Estimates from a network trained on simulations for materials that may not exist (not calculations)

compound & symmetry & case & functional & remark & charge-state transition level (0/-) referenced to the VBM [eV] \\
\hline
orthorhombic Na$_{3}$NbO$_{4}$ & F222 & Nb self-interstitial & ML-r²SCAN with HSE06 band edges & further charges may be stable & 4.8 \\
gittinsite (CaZrSi$_{2}$O$_{7}$) & - & substitutional C on the O site & ML-r²SCAN with HSE06 band edges & further charges may be stable & 3.3 \\
BiCdO2Br & Amm2 & O vacancy & ML-HSE & further charges may be stable & 3.2 \\
rhombohedral CdInSbTe & R3m & substitutional Mg on the In site & ML-r²SCAN+rVV10 with HSE06 band edges & further charges may be stable & 0.0 \\
rhombohedral ordered Ga$_{0.5}$Al$_{0.5}$F$_{3}$ & R$\bar{3}$ & substitutional O on the F site & ML-r²SCAN with HSE06 band edges & further charges may be stable & 5.0 \\
monoclinic Ag$_{2}$Al$_{2}$O$_{3}$S & C2 & vacancy on the Ag sublattice & ML-DD-RSH-CAM & further charges may be stable & 1.0 \\
orthorhombic Y$_{2}$Se$_{3}$ & Fddd & substitutional O on the Y site & ML-HSE & further charges may be stable & 0.8 \\
SrCa2Se3 & P-3m1 & Pt on Se's site & ML-r²SCAN+rVV10 with HSE06 band edges & further charges may be stable & 1.8 \\